compound  symmetry  method  result
monoclinic C13F9CoIO5  #15  ML-r2SCAN+rVV10 shifted to the HSE06 gap  predicted absorption edge offset above Eg 0.182 eV
tetragonal Ti8Ge  #139  ML-r²SCAN  net magnetization 0.000 Bohr magnetons per atom